Estimated by a model fitted to DFT

With ML-predicted r2SCAN+rVV10, we obtain for R-3m PdCoO2(01-12) on P42/nmc ZrO2(101) (remark: this method failed a lab check: work of separation) a separation work of 1.8 J/m^2.
Calculations on 4H silicon carbide (0001)B covered by NdMg2(111) (Fd-3m) with ML-predicted r2SCAN+rVV10 (remark: this method failed a lab check: work of separation) yield a separation work of 4 J/m^2.
Calculations on CuAu3(100) (Pm-3m) covered by palladium diarsenide (100) (Pa-3) with ML-predicted r2SCAN+rVV10 yield a separation work of 2.1 J/m^2.
Calculations on strontium zirconate (100) (Pm-3m) covered by Ti2AlC(0001) (P63/mmc) with ML-predicted r2SCAN+rVV10 (remark: this method failed a lab check: work of separation) yield a separation work of 2 J/m^2.
With ML-predicted r2SCAN+rVV10, we obtain for calcium peroxide (001) (I4/mmm) covered by tin(110) (I41/amd) (remark: this method failed a lab check: work of separation) a separation work of 1.4 J/m^2.
Calculations on yttrium oxyfluoride (01-12) (R-3m) covered by zirconium(10-11) (P63/mmc) with ML-predicted r2SCAN+rVV10 (remark: this method failed a lab check: work of separation) yield a separation work of 1.6 J/m^2.
With ML-predicted r2SCAN+rVV10, we obtain for indium phosphide (110) (F-43m) covered by LaCu2(10-10) (P6/mmm) (remark: this method failed a lab check: work of separation) a separation work of 2.1 J/m^2.
With ML-predicted r2SCAN+rVV10, we obtain for Cmc21 MoP2(010) on Fm-3m LaSe(100) a separation work of 1.7 J/m^2.
With ML-predicted r2SCAN+rVV10, we obtain for YGa2(10-11) (P6/mmm) covered by PtSb(10-10) (P63/mmc) a separation work of 1.6 J/m^2.
With ML-predicted r2SCAN+rVV10, we obtain for P-3m1 Co2AlSi2(01-11) on Fm-3m BaO(100) (remark: this method failed a lab check: work of separation) a separation work of 1.1 J/m^2.
Calculations on ScPt(110) (Pm-3m) covered by YbIn(111) (Pm-3m) with ML-predicted r2SCAN+rVV10 yield a separation work of 2.2 J/m^2.
Calculations on chromium tribromide (0001) (R-3) covered by holmium(0001) (P63/mmc) with ML-predicted r2SCAN+rVV10 (remark: this method failed a lab check: work of separation) yield a separation work of 1.3 J/m^2.